Within ML-r²SCAN, TaMnFeSi [F-43m] (at 300 K) is found to have an isotopically pure lattice thermal conductivity of 31.9 W/m·K.
Within ML-r²SCAN, the Ta$_2$N (11-21) surface [P-3m1] is found to have an E$_{vac}$ − E$_F$ of 4.05 eV.
Within ML-r²SCAN, a neutral vacant selenium site (Va$_{\mathrm{Se}}$) in Cs$_2$Bi$_4$Se$_7$ [P2$_1$/m] (Se-rich) is found to have a defect formation enthalpy ΔH$_f$ of 1.80 eV.
monolayer HfSe2 on NiTe2 was studied in ML-r2SCAN+rVV10, where its unrelaxed work of separation W$_{sep}$ equals 0.28 J/m^2.
1L-GaTe/CoSi$_2$(110) was studied in ML-r2SCAN+rVV10, where its unrelaxed work of separation W$_{sep}$ equals 0.65 J/m^2.
Within ML-r²SCAN, Ca$_8$Al$_{14}$Zn$_3$Ga$_{15}$Ag$_6$ [R3m] is found to have a ΔE$_f$ of -0.31 eV per atom.
A neutral vacant cobalt site (Va$_{\mathrm{Co}}$) in Co$_2$IrO$_5$ [Pnma] (Co-rich) was studied in ML-r²SCAN, where its defect formation enthalpy ΔH$_f$ equals 2.86 eV.
the β-(Al$_x$In$_{1-x}$)$_2$O$_3$ (x = 0.75)/β-(Al$_x$Ga$_{1-x}$)$_2$O$_3$ (x = 0.25) heterojunction, strained to β-Al$_{0.5}$Ga$_{1.5}$O$_3$ (010) was studied in an ML model of a dielectric-dependent hybrid+SOC (remark: this method failed a lab check), where its conduction band lineup (β-Al$_{0.5}$Ga$_{1.5}$O$_3$ measured from β-Al$_{1.5}$In$_{0.5}$O$_3$) equals -0.27 eV.
Within ML-r2SCAN+U, Al$_3$Co$_3$Cu$_{10}$S$_2$O$_{22}$ [P-3m1] is found to have a conduction-band effective mass of 2.15 m0.
glassy Ge$_{12}$Sb$_6$Te$_6$S$_{76}$ (at.%) was studied in ML-r2SCAN+D3 (remark: a learned potential made the glass), where its estimated gap without tail states equals 1.94 eV.
Within ML-r²SCAN, amorphous Si96In4 oxynitride with 18% N (remark: a learned potential made the glass) is found to have a formation energy per atom (ΔE$_f$) of -2.48 eV per atom.
Nb on Ti's site in NdAgTi2O6 [Pmc21] was studied in an ML model of the study of a defect (r2SCAN, against HSE06's band edges) (remark: further charges may be stable), where its mid-gap defect formation energy in the most favourable chemical-potential limit equals 0.70 eV.
Within ML-HSE06, Ti3OF11 [P1] is found to have an estimated energy gap of 3.85 eV.
Within ML-HSE06+SOC, the Al$_x$Ga$_{1-x}$Sb (x = 0.875)/In$_{0.9375}$Al$_{0.0625}$As$_{0.6875}$Sb$_{0.3125}$ heterojunction, strained to GaSb (001) (remark: this method failed a lab check) is found to have a valence band lineup (Al$_{0.875}$Ga$_{0.125}$Sb measured from In$_{0.9375}$Al$_{0.0625}$As$_{0.6875}$Sb$_{0.3125}$) of -0.05 eV.
Cs$_2$TlInF$_6$ [Pnma] was studied in ML-HSE06, where its estimated energy gap equals 5.40 eV.
Within ML-r2SCAN+rVV10, glassy Sr$_{0.65}$B$_{0.35}$O$_{0.72}$N$_{0.31}$ (remark: a learned potential made the glass) is found to have a Young's modulus of elasticity of 50.4 GPa.
Nitrogen at the oxygen position (N$_{\mathrm{O}}$) in Ba$_4$SrO$_5$ [I4/m] was studied in ML-r2SCAN with HSE06 band edges (remark: further charges may be stable), where its transition level ε(0/+) measured from the VBM equals 1.11 eV.
Within ML-r2SCAN+rVV10, a neutral Cu vacancy in CuSbNi2 [I-42d] (Cu-rich) is found to have a defect formation enthalpy ΔH$_f$ of 0.08 eV.
Within ML-r²SCAN, glassy (TiO$_2$)$_{0.901}$(P$_2$O$_5$)$_{0.099}$ (remark: a learned potential made the glass) is found to have an ε(0) of 21.6.
Within ML-r2SCAN+D3, glassy Ge$_{17}$As$_5$Sb$_{15}$Se$_{63}$ (at.%) (remark: a learned potential made the glass) is found to have a formation energy per atom (ΔE$_f$) of -0.17 eV per atom.
Within ML-r²SCAN, RbNaIrF$_6$ [Pbam] is found to have an estimated energy gap of 0.57 eV.
Within an ML model of a learned potential, amorphous As64Sr16Ta11Sc9 oxide is found to have a mass density of 4.32 g/cm^3.
Within ML-r²SCAN, the a-SiO$_2$/a-HfO$_2$ heterostructure with a ternary oxide interlayer of 50 cation% Al and 50 cation% Ho (remark: a learned potential made the glass; this method failed a lab check; the HfO2 is largely crystalline) is found to have a ΔV$_T$ of -0.152 V.
rutile RuO$_2$(110) on cubic NaBr(100) was studied in ML-r2SCAN+rVV10 with HSE06 band edges (remark: this method failed a lab check), where its n-type SBH equals 3.19 eV.